Estimates for ideal, clean interfaces

{"formula": "Lu2WO6(001) (P2/c) covered by NdAlO3(10-14) (R-3c)", "xc": "ML-r²SCAN+rVV10", "work of separation (WoS) [J m-2]": 2.64}
{"formula": "Zr3O(0001) (R-3c) covered by NiS(11-20) (R3m)", "xc": "ML-r²SCAN+rVV10", "work of separation (WoS) [J m-2]": 3.82}